# Predictions of a model fitted to DFT for real and hypothetical materials

When Cu2CaK4As2O11 [C2/c, monoclinic] (temp. 300 K) is calculated with ML-DFT (r2SCAN), the isotopically pure lattice thermal conductivity is 1.11 W/(m·K).
We ran ML-DFT (r2SCAN) on CuZnV2O7 [C2] (at 300 K) and found that its isotopically pure lattice thermal conductivity is 1.55 W/(m·K).
We ran ML-DFT (r2SCAN) on MgBe2Se3 [Imm2] (temperature: 300) and found that its isotopically pure average lattice thermal conductivity at room temperature (r2SCAN, BTE) is 28.8 W/(m·K).
When SnGe2S3 [P3m1, trigonal] (temperature: 300) is calculated with ML-r2SCAN+rVV10, the isotopically pure average lattice thermal conductivity at room temperature (r2SCAN, BTE) is 1.83 W/(m·K).